Estimated by a model fitted to DFT

Crystal	Symmetry	Case	Functional	Result
C	Fd-3m	P on C's site next to Zn on C's site	estimated HSE	binding energy Eb ((P_{C}–Zn_{C})⁻ from P_{C}⁺ + Zn_{C}²⁻, energy cost of separating the pair) 1.58 eV
ordered zinc-blende InGaAs₂	-	interstitial iron (Feᵢ) diffusion, charge state +3	ML-estimated r²SCAN	migration barrier 0.8 eV
corundum Al₂O₃	-	interstitial germanium (Geᵢ) diffusion, charge state -2	ML-HSE	migration barrier 1.66 eV
4H-SiC	P63mc	Al on Si's site next to interstitial F	ML-predicted HSE	binding energy Eb (neutral pair from neutral constituents, energy cost of separating the pair) 2.75 eV